{"compound": "LiGeNbO5", "space_group": "P21/c", "method": "ML-r2SCAN", "high-frequency dielectric constant": 3.85}
{"compound": "BaCaO2", "space_group": "Pnma", "system": "Tm on Ca's site, in the growth that favours it most", "method": "ML-r²SCAN with HSE06 band edges", "remark": "further charges may be stable", "formation energy (EF = Eg/2) [eV]": -1.27}
{"compound": "cubic HfO2(111) on ferroelectric orthorhombic HfO2(210)", "method": "ML-r²SCAN+rVV10", "remark": "this method failed a lab check", "work of separation [J/m2]": 2.65}
{"compound": "amorphous SiO2-ZrO2-Al2O3-MgO (molar ratio 56.8:32.6:5.3:5.3)", "method": "ML-r²SCAN+rVV10", "remark": "a learned potential made the glass", "elastic modulus [GPa]": 85}
{"compound": "Mg2P2Se6", "space_group": "R-3", "system": "Sb dopant on a Se site (Sb_Se)", "method": "ML-HSE06", "remark": "further charges may be stable", "ε(+/0) − Ev [eV]": 0.81}
{"compound": "Pt2Ag2Be", "space_group": "P63/mmc", "method": "ML-r2SCAN", "formation energy from the elements [eV per atom]": -0.29}
{"compound": "BaCl2", "space_group": "Pnma", "method": "ML-r²SCAN+rVV10 and HSE06", "high-frequency dielectric constant": 3.06}
{"compound": "Pb(001)/BeAl2O4(100) interface", "method": "ML-r²SCAN+rVV10", "remark": "this method failed a lab check", "work of separation [J/m2]": 0.81}